Estimated by a model fitted to DFT

With ML-r²SCAN+rVV10, we obtain for rhombohedral PdCoO₂ (011̄2) covered by CsCl-type TmTl (110) an interface separation energy of 3.04 J/m2.